Learned estimates of DFT results for materials that may not exist (not simulated directly).

63.7PbO–21.7Y₂O₃–5.7Nb₂O₅–8.9WO₃ glass (mol%) was studied in ML-r2SCAN+rVV10 (remark: a learned potential made the glass), where its Young's modulus equals 47.3 GPa. the (10-10) Sc₆Se₂SO₁₈ surface (space group P6₃mc) was studied in ML-DFT-r2SCAN, where its surface energy equals 0.81 J/m2. SiO₂(100) (I-42d) covered by Gd₃BiO₃(20-1) was studied in ML-r2SCAN+rVV10 with HSE06 band edges (remark: 4f levels left out), where its valence offset (film less substrate) equals 5.98 eV. Sb₃Pd deposited on amorphous ZrO₂ was studied in ML-DFT-r2SCAN (remark: a learned potential made the glass; this method failed a lab check), where its effective work function equals 4.67 eV. Ca10(PO4)6Se (space group P-3) was studied in ML-DFT-r2SCAN (remark: without LO-TO splitting), where its highest zone-center phonon equals 1137 cm-1. CaGa₅ (space group I4/mmm) was studied in ML-DFT-r2SCAN, where its estimated band gap equals 0.00 eV. the (100) cubic Ti₂C surface was studied in ML-DFT-r2SCAN, where its work function equals 3.79 eV. Within ML-r2SCAN with HSE06 band edges, PdCu3 on N-terminated diamond(110) (remark: this method failed a lab check) is found to have an electron barrier of 2.41 eV. Zr₂₅Ti₉ (space group P-3) was studied in ML-DFT-r2SCAN, where its shear modulus equals 40.6 GPa. The (130) surface of BaZr4N6 (space group Cmcm) was studied in ML-DFT-r2SCAN, where its ionization potential equals 3.37 eV. F vacancy in IrF4 (space group P21/c) was studied in ML-DD-RSH-CAM (remark: further charges may be stable), where its transition level above valence band (0/-1) equals 4.13 eV. the (112) LiInAsH surface (space group P4/nmm) was studied in ML-r2SCAN+rVV10, where its ionization potential equals 4.55 eV. Gd₃Cu₄Pb₄ (space group Immm) was studied in ML-DFT-r2SCAN, where its plasma frequency equals 2.78 eV. Within an ML model of a dielectric-dependent hybrid+SOC, LaAl₀.₅Sc₀.₅O₃/Ba₀.₅Pb₀.₅SnO₃ (substrate: LSAT(001)) (remark: this method failed a lab check) is found to have a hole barrier from the first layer into the second of -0.21 eV. 51.7Nb₂O₅–17.8La₂O₃–30.5HfO₂ glass (mol%) was studied in ML-r2SCAN+rVV10 (remark: a learned potential made the glass), where its density equals 5.66 g/cm³. Within an ML model of a dielectric-dependent hybrid+SOC, β-Al0.75In0.25GaO3/β-Al1.25In0.25Ga0.5O3 on β-Al0.5Ga1.5O3(−201) (remark: this method failed a lab check) is found to have a hole barrier from the first layer into the second of 0.18 eV. Within ML-DFT-HSE06, the Pm_Mg defect in Mg₂TeSe (space group Cm) (remark: further charges may be stable; 4f levels left out) is found to have a transition level above valence band (+1/0) of 2.58 eV. Within ML-DFT-PBEsol, SrZn₂Tc₂Ag₂Hg₃ (space group I4/mmm) is found to have a resistivity at 300 K of 31.2 μΩ cm. Within ML-r2SCAN with HSE06's shift, amorphous Ta63Ba21Al16 oxide (remark: a learned potential made the glass; this method failed a lab check) is found to have an estimated Tauc gap of 4.90 eV. Within ML-DFT-r2SCAN, the (11-2) Zn₃TiGe₂N₆ surface (space group C2/m) (from the bulk band edges) is found to have an ionization potential of 5.06 eV. Within ML-r2SCAN+rVV10, amorphous B44Al56 at 2.179 g/cm³ (remark: a learned potential made the glass) is found to have a formation energy of 0.19 eV/atom. Within ML-r2SCAN with HSE06 band edges, YPb₂/AlN(0001) (remark: this method failed a lab check) is found to have an electron barrier of 2.35 eV. Y₅Ge₄Se₁₄ (space group C2/m) was studied in ML-r2SCAN+rVV10, where its estimated band gap equals 0.00 eV. PdF₂(100) (P4₂/mnm) with a NiF₂(101) overlayer was studied in ML-r2SCAN+rVV10 (remark: this method failed a lab check), where its work of separation equals 1.72 J/m².